Values estimated by a neural network for possibly hypothetical materials

Formula & Space group & Functional & Remark & Result \\
\hline
junction between InGaAs (87.5% In) and InGaAs (50% In), (001) orientation, at the in-plane lattice constant of In0.6875Al0.3125As & - & ML-HSE06 with spin–orbit coupling & - & predicted energy gap of In0.875Ga0.125As 0.35 eV \\
non-crystalline 73.1ZnO–14.3Al2O3–5.7WO3–6.9MgO (mol%) & - & ML-r2SCAN+rVV10 & a learned potential made the glass & average number of nearest neighbors per cation 4.3 \\
Al3SnGeSb3 & No. 160 & ML-DFT-r2SCAN & - & tensile modulus 84 GPa \\
P4/mbm V3B2 (100)/Pm-3m BaZrO3 (100) stack & - & ML-r2SCAN+rVV10 & - & shortest interatomic distance across the interface 1.9 Å \\
Rb2Si3O7 & No. 166 & ML-r2SCAN shifted to the HSE06 gap & - & RI at 589 nm (polarization ⊥ c) 1.7 \\
RbIF2 & R-3m & ML-r2SCAN shifted to the HSE06 gap & - & RI at 589 nm (polarization ⊥ c) 1.5 \\
AgAl2O4 & No. 82 & ML-r2SCAN+rVV10 & - & v_t 2.7 km/s \\
In5As3S3 & No. 25 & ML-r2SCAN+rVV10 & - & phonon free energy at 50 K 30 meV/atom \\